{"compound": "amorphous silicon yttrium aluminum oxynitride (Y/(Si+Y+Al) = 0.14, Al/(Si+Y+Al) = 0.09, N/(N+O) = 0.21)", "method": "an ML model of a learned potential", "density ρ [g cm⁻³]": 2.89}
{"compound": "amorphous Si94Mg6 oxynitride with 35% N", "method": "an ML model of a learned potential", "density ρ [g cm⁻³]": 2.59}
{"compound": "a-La0.65Al0.19Si0.08Ta0.08O1.62", "method": "an ML model of a learned potential", "density ρ [g cm⁻³]": 5.65}
{"compound": "a-Ca0.51Si0.33Al0.16O1.41", "method": "an ML model of a learned potential", "density ρ [g cm⁻³]": 3.07}
{"compound": "amorphous Ga22Ge15Si63", "method": "an ML model of a learned potential", "density ρ [g cm⁻³]": 4.14}
{"compound": "amorphous yttrium tellurium titanium oxynitride (Te/(Y+Te+Ti) = 0.32, Ti/(Y+Te+Ti) = 0.12, N/(N+O) = 0.36)", "method": "an ML model of a learned potential", "density ρ [g cm⁻³]": 5.01}
{"compound": "a-Se0.58Ga0.26S0.16", "method": "an ML model of a learned potential", "density ρ [g cm⁻³]": 4.12}
{"compound": "amorphous Ge16As22Si10Se52", "method": "an ML model of a learned potential", "density ρ [g cm⁻³]": 3.98}
{"compound": "a-Se0.44Si0.31Te0.25", "method": "an ML model of a learned potential", "density ρ [g cm⁻³]": 3.50}
{"compound": "amorphous silicon aluminum strontium oxynitride (Al/(Si+Al+Sr) = 0.37, Sr/(Si+Al+Sr) = 0.15, N/(N+O) = 0.06)", "method": "an ML model of a learned potential", "density ρ [g cm⁻³]": 2.85}
{"compound": "amorphous magnesium aluminum oxynitride (Al/(Mg+Al) = 0.48, N/(N+O) = 0.05)", "method": "an ML model of a learned potential", "density ρ [g cm⁻³]": 2.88}
{"compound": "amorphous Si76La22Ti2 oxynitride with 33% N", "method": "an ML model of a learned potential", "density ρ [g cm⁻³]": 3.62}
{"compound": "a-Te0.45Se0.31Sb0.24", "method": "an ML model of a learned potential", "density ρ [g cm⁻³]": 5.60}
{"compound": "a-Sr0.46Al0.39Si0.15O1.34", "method": "an ML model of a learned potential", "density ρ [g cm⁻³]": 3.60}
{"compound": "a-Se0.64Ge0.2As0.16", "method": "an ML model of a learned potential", "density ρ [g cm⁻³]": 4.02}
{"compound": "a-Si0.52La0.43Sc0.05O1.76", "method": "an ML model of a learned potential", "density ρ [g cm⁻³]": 4.32}
{"compound": "a-Se0.36Ge0.31Te0.17Sb0.12As0.04", "method": "an ML model of a learned potential", "density ρ [g cm⁻³]": 4.97}
{"compound": "a-Ge0.48Y0.37Mg0.11Ti0.04O1.7", "method": "an ML model of a learned potential", "density ρ [g cm⁻³]": 4.31}
{"compound": "amorphous Ge36Sb3Si14Se39Te8", "method": "an ML model of a learned potential", "density ρ [g cm⁻³]": 4.32}
{"compound": "amorphous As63La37 oxide", "method": "an ML model of a learned potential", "density ρ [g cm⁻³]": 4.72}
{"compound": "a-S0.36Sb0.21As0.18Se0.13Si0.12", "method": "an ML model of a learned potential", "density ρ [g cm⁻³]": 3.61}
{"compound": "a-Se0.55Ge0.22Sb0.2Ga0.03", "method": "an ML model of a learned potential", "density ρ [g cm⁻³]": 4.86}
{"compound": "a-Ti0.68Si0.22Sc0.1O1.95", "method": "an ML model of a learned potential", "density ρ [g cm⁻³]": 3.73}
{"compound": "amorphous As83Sc11Y6 oxide", "method": "an ML model of a learned potential", "density ρ [g cm⁻³]": 3.64}